## junction between In0.25Al0.25Ga0.5As and Ge0.96875Si0.03125 grown on Si0.75Ge0.25(001)
ML-HSE06 with spin–orbit coupling results
remark: this method failed a lab check
conduction band offset of the second layer with respect to the first layer: 0.04 eV

## Y10Sc2As2O23 (space group Cm), carriers: electrons
ML-HSE06 with spin-orbit coupling where it matters, over all directions results
me*: 0.81 m₀

## junction between In0.0625Al0.9375As0.625P0.375 and AlAs grown on InP(001)
ML-HSE06 with spin–orbit coupling results
remark: this method failed a lab check
conduction band offset of the second layer with respect to the first layer: 0.13 eV

## K2Nb3SbO11 (space group R-3c, #167), O vacancy diffusion, ion charge: -2, path: the easiest
ML-HSE06 on a learned potential's paths results
migration energy barrier: 0.86 eV

## Rb3CoBr5 (space group Pnma)
ML-r2SCAN+U+rVV10 results
me*: 48 m₀

## IrO2(110)/α-In2Se3 monolayer (tetrahedral In down)
ML-r2SCAN+rVV10 with HSE06 band edges results
remark: this method failed a lab check
n-SBH: 0.74 eV

## Be5Se2S3 (space group P1, #1), substitutional Br on the S site, in the growth environment that most promotes this defect
ML-r2SCAN with HSE06 band edges results
remark: further charges may be stable
midgap formation energy: 0.98 eV

## junction between CdTe0.6875S0.3125 and AlSb grown on GaSb(001)
ML-HSE06 with spin–orbit coupling results
remark: this method failed a lab check
conduction band offset of the second layer with respect to the first layer: 0.92 eV

## AgAuN7 (space group Pnma)
ML-DFT-r2SCAN results
me*: 1.58 m₀

## MgZr4BiC4(101) slab (space group C2/c, #15)
ML-DFT-r2SCAN results
vacuum work function: 3.65 eV

## P63/mmc GaS(0001) on Fm-3m Ag(111)
ML-r2SCAN+rVV10 results
remark: this method failed a lab check
separation work: 0.57 J m-2

## Al0.0625Ga0.9375As0.4375Sb0.5625/In0.8125Ga0.1875As0.0625P0.9375 on InP(001)
ML-HSE06 with spin–orbit coupling results
remark: this method failed a lab check
conduction band offset of the second layer with respect to the first layer: -0.23 eV

## Fe2Ir5Ge (space group P3_221, #154)
ML-DFT-r2SCAN results
ρ(300 K): 85 μΩ-cm

## S0.61Ge0.29Te0.06Se0.04 glass
an ML model of a learned potential results
mass per unit volume: 2.72 g/cm³

## BaFeAgAs2 (space group I-4m2)
ML-DFT-r2SCAN results
B0: 56 GPa

## ORu2Mg3 (space group Cmcm, #63)
ML-DFT-r2SCAN results
plasma frequency: 3.98 eV

## CrB on AlN(0001)
ML-DFT-r2SCAN results
interface energy per unit area: 3.55 J m-2

## Ge0.37Te0.24Se0.21Sb0.18 glass
ML-r2SCAN+rVV10 results
remark: a learned potential made the glass
density (d): 5.37 g/cm³

## ZnMoO4 (space group C2/c)
ML-r2SCAN+rVV10 results
me*: 2.43 m₀

## Al3Ir4TiO12 (space group R-3, #148)
ML-DFT-r2SCAN results
shear modulus μ: 111 GPa

## Ce2TaVTc4Ir2(221) slab (space group Cmmm, #65)
ML-DFT-r2SCAN results
vacuum work function: 3.78 eV

## tetragonal InGaSb2(001) [zincblende (100)]/B1 NaI(110) heterointerface
ML-r2SCAN+rVV10 with HSE06 band edges results
valence band offset of the film with respect to the substrate: 2.47 eV

## SnAs2 (space group Pnma, #62)
ML-DFT-HSE06 results
high-frequency relative permittivity: 13.8

## Mo3Au (space group Pm-3n), Mo migration by the vacancy mechanism, path: the easiest
ML-r2SCAN on a learned potential's paths results
migration energy barrier: 1.19 eV